formula, symmetry, system, method, surface energy [J/m2]
BaGeAs2, I-42d, (310) surface, ML-DFT-r2SCAN, 0.52
CdGaCrO4, Imma, (001) surface, ML-DFT-r2SCAN, 1.29
YAlB₄, "P6/mmm, #191", (0001)-oriented surface, ML-DFT-r2SCAN, 2.00
Sr₂PtAl, "R3m, #160", (112̄0)-oriented surface, ML-DFT-r2SCAN, 0.57
K₂Sr₂LiP₃, "C2/m, #12", (100)-oriented surface, ML-DFT-r2SCAN, 0.39
YCrPt₆, "P4/mmm, #123", (110)-oriented surface, ML-DFT-r2SCAN, 1.94
BaMnMo₂O₈, "R3̄, #148", (112̄0)-oriented surface, ML-DFT-r2SCAN, 0.44
LuGaO, "P4/nmm, #129", (110)-oriented surface, ML-DFT-r2SCAN, 0.88
CaCd₄O₅, "I4/m, #87", (100)-oriented surface, ML-DFT-r2SCAN, 0.90
Ni₅InTe, "P4/mmm, #123", (210)-oriented surface, ML-DFT-r2SCAN, 1.18
KNbTe₂, "P6₃/mmc, #194", (303̄1)-oriented surface, ML-DFT-r2SCAN, 0.37
La₂NaO₄, "I4/mmm, #139", (112)-oriented surface, ML-DFT-r2SCAN, 0.54